A fitted model's guesses for materials that may not exist.

ML-r2SCAN+U run on F5MnRb3 (space group P1) finished: electron effective mass = 0.55 electron masses
ML-DFT (r2SCAN) run on P4Zr5 (201) surface (space group P41212) finished: surface energy = 1.57 J/m²